| Crystal | Space group | Method | Remark | Highest optical phonon frequency at Γ [cm⁻¹] |
|---|---|---|---|---|
| Mg3MnSe4 | P-4m2 | ML-r2SCAN+rVV10 | without LO-TO splitting | 312 |
| GdSO4 | I41/a, No. 88 | ML-r2SCAN+U | without LO-TO splitting | 1057 |
| Fe3Nb4MnO14 | P2, No. 3 | ML-r2SCAN+U | without LO-TO splitting | 804 |
| Zr2RuRhSb2 | I-42d | ML-DFT (r2SCAN) | without LO-TO splitting | 219 |
| AgCuGaF6 | C2/c | ML-DFT (r2SCAN) | without LO-TO splitting | 537 |
| Mg2BaF6 | I4/mmm, No. 139 | ML-DFT (r2SCAN) | without LO-TO splitting | 531 |
| Sn2Ga4ZnCaO12 | P-421m, No. 113 | ML-DFT (r2SCAN) | without LO-TO splitting | 755 |
| SnSiO3 | R-3, No. 148 | ML-r2SCAN+rVV10 | without LO-TO splitting | 847 |